Estimated by a model fitted to DFT

| formula | functional | remark | work of interfacial separation [J/m^2] |
|---|---|---|---|
| cubic InAs (110)/tetragonal La₂O₂Te (103) | ML-predicted r2SCAN+rVV10 | - | 0.6 |
| trigonal Ta₂N (101̄0)/orthorhombic ZrGe (010) | ML-predicted r2SCAN+rVV10 | - | 3.6 |
| tetragonal SrS₂ (112)/tetragonal Sm₂O₂Te (103) | ML-predicted r2SCAN+rVV10 | - | 0.9 |
| rhombohedral YI₃ (0001)/rhombohedral GeSb₂Te₄ (0001) | ML-predicted r2SCAN+rVV10 | - | 0.2 |
| cubic Mo₃Al₂C (100)/cubic NaBr (100) | ML-predicted r2SCAN+rVV10 | this method failed a lab check: work of separation | 0.6 |
| orthorhombic PtSi (101)/cubic Mo (110) | ML-predicted r2SCAN+rVV10 | - | 4 |
| orthorhombic SiSe₂ (100)/cubic MgAl₂O₄ (111) | ML-predicted r2SCAN+rVV10 | - | 0.6 |
| cubic CsBr (110)/cubic Na₃OCl (110) | ML-predicted r2SCAN+rVV10 | - | 0.6 |